Surrogate-model predictions

Crystal, Symmetry, System, Theory, Result
SiC, F-43m, "Ru_int in charge state +4, 3C", ML-estimated r2SCAN, activation energy for migration 3.49 eV
ZrO2, P42/nmc, "interstitial W with charge +3, tetragonal", ML-r2SCAN, diffusion barrier 2.02 eV
BAs, -, "Cu in interstitial configuration in the -1 charge state, zinc-blende", surrogate r2SCAN, energy barrier for diffusion (excluding formation) 1.25 eV
TiC, Fm-3m, "Zn_C bound to a nearest-neighbour C vacancy, rock-salt", ML-predicted r2SCAN, migration energy 4.77 eV
ZnO, P63mc, "iron migration by the interstitial mechanism, wurtzite, charge +2", surrogate r2SCAN, diffusion barrier 0.72 eV
ZnS, -, "mobile interstitial Hf in charge state +4, zinc-blende", ML-predicted HSE06, activation energy for migration 1.83 eV
GaP, F-43m, "As migration by the interstitial mechanism, zinc-blende, charge 0", surrogate r2SCAN, migration barrier 0.56 eV
GaAs, -, "interstitial W atoms carrying total charge +2, zinc-blende", ML-predicted HSE06, diffusion barrier 1.42 eV
LiTaO3, -, "Si_i^+2, rhombohedral", ML-r2SCAN, long-range migration barrier 1.48 eV
Y2O3, Ia-3, "As_O bound to a nearest-neighbour O vacancy carrying total charge +1, bixbyite", estimated r2SCAN, migration barrier 2.22 eV
bulk 2H-WS2, -, 0 state of Pd atom at an interstitial site, ML-predicted r2SCAN, long-range migration barrier 1.03 eV
SiO2, P3221, "mobile interstitial Sr, q = +2, α-quartz", ML-predicted r2SCAN, migration energy 0.36 eV
litharge-type SnO, -, interstitially diffusing N in the +1 charge state, surrogate r2SCAN, hopping barrier for long-range diffusion 1.25 eV
YF3, Pnma, "Pt_int^0, orthorhombic", estimated r2SCAN, activation energy for migration 1.1 eV
HfO2, -, "Cu_Hf–V_Hf pair [-6], monoclinic", ML-r2SCAN, kinetic barrier to long-range diffusion 2.4 eV
GeO2, -, "interstitially diffusing Bi with charge +2, rutile", estimated r2SCAN, migration barrier 1.51 eV
TaC, -, "Ge_Ta–V_Ta complex, rock-salt", estimated r2SCAN, hopping barrier for long-range diffusion 4.4 eV
Al2O3, -, "-5 state of Ag(Al) diffusing via V(Al), θ-phase", ML-r2SCAN, migration energy 2.38 eV
rutile SnO2, -, -6 state of Sn-site Cd with an adjacent Sn vacancy, surrogate r2SCAN, activation energy for migration 2.07 eV
"SiGe, ordered as zinc blende (the real alloy is random)", -, interstitial Se atom in charge state -2, estimated r2SCAN, migration enthalpy 1.33 eV
zinc-blende ZnSe, -, "La on Zn moving with a neighbouring V_Zn, q = -1", ML-predicted r2SCAN, migration energy 1.87 eV
zinc-blende CdTe, -, interstitial C atom with charge -2, ML-r2SCAN, migration barrier 0.86 eV
LaAlO3, -, "diffusing Si interstitials carrying total charge +4, rhombohedral", ML-estimated r2SCAN, migration barrier 2.58 eV
HfZrO4, Pc, "Cr interstitial, q = +4, ordered ferroelectric", ML-predicted r2SCAN, activation energy for migration 2.13 eV